Estimated by a model fitted to DFT

| compound | space group | system | theory | remark | (4-/5-) charge transition level above the VBM [eV] |
|---|---|---|---|---|---|
| hafnium(IV) oxide (HfO2) | Pca21, No. 29 | Zr-Re pair (Zr_{Hf}–Re_{Hf}) | ML-predicted HSE06 | shallow levels aren't counted | 5.79 |